Estimated by a model fitted to DFT

Crystal, Symmetry, Case, Theory, Result
monoclinic HfO2, P21/c, Br on O's site next to N on O's site, estimated DFT-HSE06, Eb for Br_O[1+] + N_O[2+] ⇌ (Br_O–N_O)[3+] (positive if bound) 0.32 eV
diamond cubic elemental silicon, -, complex formed by a native silicon interstitial and interstitial potassium (Si_i–K_i), ML-DFT-HSE06, Eb for K_i[1+] + Si_i[1-] + e⁻ ⇌ (K_i–Si_i)[1-] (positive if bound) 1.2 eV
cubic boron nitride, -, complex formed by a missing boron atom and hafnium incorporated on the boron sublattice (v_B–Hf_B), surrogate DFT-HSE06, Eb for Hf_B[1+] + v_B[3-] ⇌ (Hf_B–v_B)[2-] (positive if bound) 3.67 eV
β-gallium sesquioxide, C2/m, complex formed by manganese incorporated on the gallium sublattice and magnesium incorporated on the gallium sublattice (Mn_Ga–Mg_Ga), ML-predicted DFT-HSE06, Eb for Fermi energy at mid-gap (positive if bound) 0.14 eV